C12H10SnCl2N6S2 [P2/c]
functional: ML-r2SCAN meta-GGA
r2SCAN gap without the coupling: 2.20 eV

ordered CdI0.5Cl1.5 [C2/m]
functional: ML-r2SCAN meta-GGA
r2SCAN gap without the coupling: 3.11 eV

C8H7AgO2Se [P21/c]
functional: ML-r2SCAN meta-GGA
r2SCAN gap without the coupling: 2.63 eV

magnesium selenide [P63mc]
functional: ML-r2SCAN meta-GGA
r2SCAN gap without the coupling: 3.41 eV

Nb3Al3Hg2Mo4O25 [P-1]
functional: ML-r2SCAN meta-GGA
r2SCAN gap without the coupling: 2.69 eV

ScPS [Pbcn]
functional: ML-r2SCAN meta-GGA
r2SCAN gap without the coupling: 0.38 eV

Y2MgZn4CoSe9 [Cmc21]
functional: ML-r2SCAN meta-GGA
r2SCAN gap without the coupling: 1.26 eV

K4NaF5 [R-3m]
functional: ML-r2SCAN meta-GGA
r2SCAN gap without the coupling: 6.95 eV